{"compound": "Li6Ce2TiAs6", "space_group": "P-3m1, trigonal", "system": "point defect V_Li, in the growth regime where the defect forms most readily", "method": "ML-r²SCAN+rVV10 with HSE06 band edges", "remark": "further charges may be stable", "formation energy (E_F = E_g/2) [eV]": 0.40}
{"compound": "InAlAs2", "space_group": "P-4m2", "system": "Co on In's site, in the growth that favours it most", "method": "ML-r²SCAN+rVV10 with HSE06 band edges", "remark": "further charges may be stable", "formation energy (E_F = E_g/2) [eV]": 1.19}
{"compound": "xenotime terbium phosphate", "system": "point defect Er_Tb, in the growth regime where the defect forms most readily", "method": "ML-r²SCAN with HSE06 band edges", "remark": "further charges may be stable", "formation energy (E_F = E_g/2) [eV]": 0.04}
{"compound": "Ag2InGaS4", "space_group": "I-4, tetragonal", "system": "point defect Sb_In, in the growth regime where the defect forms most readily", "method": "ML-r²SCAN with HSE06 band edges", "remark": "further charges may be stable", "formation energy (E_F = E_g/2) [eV]": 0.87}
{"compound": "RbK2PaF8", "space_group": "I-4m2, tetragonal", "system": "point defect F_Pa, in the growth regime where the defect forms most readily", "method": "ML-r²SCAN with HSE06 band edges", "remark": "further charges may be stable", "formation energy (E_F = E_g/2) [eV]": 4.24}
{"compound": "RbLi2AlS3", "space_group": "Pnma", "system": "P on S's site", "method": "an ML model of the study of a defect (r²SCAN, against HSE06's band edges)", "remark": "further charges may be stable", "defect formation energy at mid-gap under the most favorable growth conditions [eV]": 0.98}
{"compound": "schafarzikite-type CoSb2O4", "system": "point defect Sb_Co, in the growth regime where the defect forms most readily", "method": "ML-r²SCAN with HSE06 band edges", "remark": "further charges may be stable", "formation energy (E_F = E_g/2) [eV]": 1.79}
{"compound": "Ca2Bi2Se5", "space_group": "P-3m1, trigonal", "system": "point defect Mg_Se, in the growth regime where the defect forms most readily", "method": "ML-r²SCAN+rVV10 with HSE06 band edges", "remark": "further charges may be stable", "formation energy (E_F = E_g/2) [eV]": 1.88}